Estimated by a model fitted to DFT

Compound	Method	Remark	Work of separation W_sep [J m-2]
Li3Sb(111) on top of Mg2Sn(111)	surrogate r2SCAN+rVV10	-	1.16
Ac(111) on top of Ni2B(101)	surrogate r2SCAN+rVV10	-	3.27
Pt2Si(112) on top of β-W(110)	surrogate r2SCAN+rVV10	-	4.3
Cu(111) on top of ThTe(111)	surrogate r2SCAN+rVV10	-	2.42
HfSi(001) on top of Lu2Si2O7(110)	surrogate r2SCAN+rVV10	this method failed a lab check: work of separation	1.19
ZnSnF6(01-12) on top of BeSe(110)	surrogate r2SCAN+rVV10	-	0.76
TbHg(111) on top of MgAl2Se4(0001)	surrogate r2SCAN+rVV10	this method failed a lab check: work of separation	0.95
Ti2InN(0001) on top of Sr2NI(0001)	surrogate r2SCAN+rVV10	this method failed a lab check: work of separation	0.73
Fd-3m C(110) on P3121 GeO2(01-11)	surrogate r2SCAN+rVV10	-	1.51
CuTe(001) on top of SrZnO2(001)	surrogate r2SCAN+rVV10	this method failed a lab check: work of separation	0.46
LaSe(100) on top of ZnAs(010)	surrogate r2SCAN+rVV10	this method failed a lab check: work of separation	1.26
Er(0001) on top of SbI3(0001)	surrogate r2SCAN+rVV10	this method failed a lab check: work of separation	2.08
Pt(111) on top of YGe3(021)	surrogate r2SCAN+rVV10	-	3.67
hexagonal NbN(10-10) on top of TaAs(101)	surrogate r2SCAN+rVV10	-	2.12
IrSi(101) on top of Ta2C(0001)	surrogate r2SCAN+rVV10	-	4.93
Mo(111) on top of YIr2(100)	surrogate r2SCAN+rVV10	-	4.38